The numbers that follow are not calculations or measurements: all are machine-learned estimates of what the specified method would give. Some random noise has been added.

Density functional theory with ML-predicted HSE06 puts the pair binding energy (neutral charge states, negative if unbound) for a pair of adjacent defects in Si (Fd-3m) comprising a substitutional Cr atom and Cr on the Si sublattice at about 2.1 eV.
Applied to a pair of adjacent defects in SiGe comprising Hf on the Ge sublattice and In occupying one Ge site, ML-predicted HSE06 gives the defect-pair binding energy (all species neutral, positive for attraction) as about 0.59 eV.
With the ML-predicted HSE06 functional, the pairwise binding energy for a defect pair in SiGe, ordered as zinc blende (the real alloy is random) with substitutional Cd on the Ge site next to Ca at a site normally held by Si (remark: all defects neutral) works out to 1.9 eV.
The ML-predicted HSE06 prediction for the pair dissociation energy (energy needed to split the neutral pair into isolated neutral defects) of the nearest-neighbour pair of Be at a site normally held by Si and the In-on-Ge substitution in SiGe is 0.4 eV.
If ML-predicted HSE06 is used for a vacancy decorated with one Al on adjacent substitutional sites in Ge after capturing Fe at an interstitial site, the resulting incremental binding energy (separate cluster and interstitial minus the combined complex, all neutral) is 2.7 eV.
The entry for a single PGe2V defect in Si records the ML-predicted HSE06 total neutral-cluster binding energy as 2.4 eV.
In the ML-predicted HSE06 description of the defect in Ge made by adding interstitial Ti to a cluster of four Sb substituted next to a vacancy, the trapping energy (energy released when the neutral cluster binds one more neutral interstitial) is 1.7 eV.
The binding energy (cost of moving the two defects far apart, all species neutral) obtained with ML-predicted HSE06 for the nearest-neighbour pair of B substituting for Si and Sr substituting for Ge in SiGe, ordered as zinc blende (the real alloy is random) is about 0.9 eV.
We report the ML-predicted HSE06 vacancy-dopant cluster binding energy (amount by which the neutral cluster lies below all its isolated neutral parts) for the dopant-decorated vacancy S2As2V in Si (Fd-3m) as 9.42 eV.
The ML-predicted HSE06 number for the defect-pair binding energy (all species neutral, positive for attraction) of interstitial Ta with Ta at an interstitial site as its nearest neighbour in Ge is about 1.2 eV.
Note on a single Au interstitial in the first coordination shell of Sr occupying one Ge site in SiGe (F-43m): pair binding strength (energy by which the neutral pair lies below its separate neutral constituents) with ML-predicted HSE06 is 2.4 eV.
This section concerns the Ag_i defect added to a vacancy whose nearest neighbours include four Al in silicon, whose attachment energy (one extra neutral interstitial joining a neutral cluster, positive if bound) in ML-predicted HSE06 is 2.91 eV.
